These calculated values have been blurred a little, so none is exact

At the approximate HSE06 level, W migration by the interstitial mechanism in HfZrO4 (space group Pc) (ordered ferroelectric, charge +6) (remark: r2SCAN's barrier changed by -1.08 eV from the smaller supercell to the larger, so it may not be converged in the cell's size; In r2SCAN a form with the displaced host atom further from the guest, or the host further rearranged, lies up to 0.8 eV below the lowest compact form; The r2SCAN search in 96 sites also met a path whose top is at only about 2.0 eV) shows a long-range migration barrier (along [0 0 1]) of 2.44 eV. According to approximate HSE06, the Be_Si-Be_Si complex in 4H-SiC (remark: Be_Si–Be_Si can rearrange into a lower defect) has an association energy for Be_Si(-1) + Be_Si(-1) → Be_Si–Be_Si(-2) of 0.21 eV. At the approximate HSE06 level, the Y_Al substitutional defect and a vacant Al site side by side in α-Al2O3 (remark: Y_Al–v_Al(+1) can rearrange into a lower defect; the host may rearrange around Y_Al–v_Al(+1); Y_Al–v_Al can rearrange into a lower defect) shows a transition level below conduction band (+1/0) of 7.01 eV. According to approximate HSE06, the nearest-neighbour pair of S substituting for Si and the B_Si substitutional defect in diamond cubic Si (space group Fd-3m) has a binding energy (positive if they attract) (between neutral defects) of 1.05 eV. At the approximate HSE06 level, C on N's site next to Ge on Ga's site in wurtzite GaN shows a complex binding energy for total charge 0 of 1.04 eV. At the approximate HSE06 level, aluminum at a hafnium site in HfO2 (space group Pca21) shows a 0/-1 charge-state transition energy above the VBM of 1.11 eV. At the approximate HSE06 level, a nearest-neighbor pair of a N atom at an interstitial site and a N interstitial in wurtzite AlN shows a binding energy (positive if they attract) (N_i(-1) + N_i(0) → N_i–N_i(-1)) of 0.79 eV. At the approximate HSE06 level, the first-neighbour pair formed by As substituting for Si and O at an interstitial site in quartz (SiO2) (space group P3221) shows an energy lowering upon pairing, As_Si(+1) + O_i(-1) → As_Si–O_i(0) of 2.13 eV.